Properties predicted by machine learning for possibly hypothetical materials (not simulated directly):

| crystal | symmetry | theory | r2SCAN band gap without spin-orbit coupling [eV] |
|---|---|---|---|
| Ga7AlAs8 | R-3, no. 148 | ML-r²SCAN | 1.1 |
| K2CoO3 | Cmcm, no. 63 | ML-r²SCAN | 1.1 |
| Zn6PbSe3O4 | C2, no. 5 | ML-r²SCAN | 1.7 |
| Ge6H10N8O5 | P-1, no. 2 | ML-r²SCAN | 3.7 |
| C30H36Se4 | P6_3/mcm, no. 193 | ML-r²SCAN | 3.0 |
| C10H9F3N2O | P21 | ML-r²SCAN | 3.9 |
| KNa3Cu2Sb2 | Pm, no. 6 | ML-r²SCAN | 0.8 |
| NaLa(TeO3)2 | Pna2_1, no. 33 | ML-r²SCAN | 3.5 |
| CaWMo2S4 | P-1, no. 2 | ML-r²SCAN | 1.1 |
| Tl5Ag3(P2K6)2 | C2/c, no. 15 | ML-r²SCAN | 0.6 |
| strontium phosphate (Sr3(PO4)2) | P2_1/c, no. 14 | ML-r²SCAN | 5.8 |
| CsHg3Br7 | C2/m | ML-r²SCAN | 2.1 |
| Cs5PaSe5 | Immm | ML-r²SCAN | 1.6 |
| Sr2GaAlO5 | P1, no. 1 | ML-r²SCAN | 3.8 |
| Cs4CoI2Cl | P2/m, no. 10 | ML-r²SCAN | 1.2 |
| WMoO6 | P2_1, no. 4 | ML-r²SCAN | 2.2 |